Surrogate-model predictions

[ML-estimated r2SCAN+rVV10] P4/ncc Sr3SiO5(101) on P4/nmm BaHI(001): W_sep = 0.55 J m⁻²
[ML-estimated r2SCAN+rVV10] Na2O (111) (Fm-3m) on a K2Se3 (110) (Cmc21) substrate: W_sep = 0.3 J m⁻²
[ML-estimated r2SCAN+rVV10] BaNb4O6 (001) (P4/mmm) on a ThGe (100) (Fm-3m) substrate: W_sep = 2.12 J m⁻²
[ML-estimated r2SCAN+rVV10] Ga (010) bonded to spinel-type MgGa2O4 (001) (remark: this method failed a lab check: a work of adhesion's change between two substrates): W_sep = 0.44 J m⁻²
[ML-estimated r2SCAN+rVV10] AlF3 (10-14) (R-3c) on an Ag2BaSnS4 (001) (I222) substrate: W_sep = 0.83 J m⁻²
[ML-estimated r2SCAN+rVV10] GaN (10-10) (P63mc) on a ZnSiN2 (010) (Pna21) substrate: W_sep = 2.15 J m⁻²
[ML-estimated r2SCAN+rVV10] F-43m VFeSb(110) on P4/nmm LaCuOSe(102): W_sep = 1.51 J m⁻²
[ML-estimated r2SCAN+rVV10] Im-3m Li(110) on I4mm BaSrTi2O6(110) [perovskite (100)] (remark: this method failed a lab check: work of separation): W_sep = 1.83 J m⁻²
[ML-estimated r2SCAN+rVV10] YZn (100) (Pm-3m) on a NbN (100) (Fm-3m) substrate: W_sep = 2.61 J m⁻²
[ML-estimated r2SCAN+rVV10] Co (111) (Fm-3m) on a CuBS2 (110) (I-42d) substrate (remark: this method failed a lab check: work of separation): W_sep = 1.76 J m⁻²
[ML-estimated r2SCAN+rVV10] LaBi (100) (Fm-3m) on a Cs2ZrCl6 (100) (Fm-3m) substrate (remark: this method failed a lab check: work of separation): W_sep = 0.19 J m⁻²
[ML-estimated r2SCAN+rVV10] LaCuO3 (11-20) (R-3c) on a SrMg2N2 (0001) (P-3m1) substrate (remark: this method failed a lab check: work of separation): W_sep = 1.83 J m⁻²